ML estimates for real and hypothetical materials:

compound; space group; theory; result
cubic PdAgO3(100) surface; Pn-3, no. 201; ML-r²SCAN; adsorption energy of H by r2SCAN -2.02 eV
monoclinic ordered NbW2.5Mo2.5(010) surface; C2/m, no. 12; ML-RPBE; adsorption energy of S by RPBE -2.79 eV
monoclinic IrSr3Sb3(100) surface; C2/m, no. 12; ML-RPBE; adsorption energy of H by RPBE -0.20 eV
tetragonal VTi4C3(001) surface; I4/mcm, no. 140; an ML model of the study of adsorption in HSE06+D4 (starting from r²SCAN's structures); adsorption energy of H by HSE06+D4 -1.28 eV
monoclinic Zr8C3O2(100) surface; C2/m, no. 12; an ML model of the study of adsorption in HSE06 (starting from r²SCAN+rVV10's structures); adsorption energy of H by HSE06 -1.54 eV
monoclinic GaZn2AgSe4(10-1) surface; Pm, no. 6; ML-RPBE; adsorption energy of COOH by RPBE 0.32 eV
cubic AuNi3C(100) surface; Pm-3m, no. 221; ML-r²SCAN; adsorption energy of H by r2SCAN -0.51 eV
orthorhombic lanthanum vanadite(103) surface; Pnma, no. 62; an ML model of the study of adsorption in HSE06+D4 (starting from r²SCAN's structures); adsorption energy of OH by HSE06+D4 -1.49 eV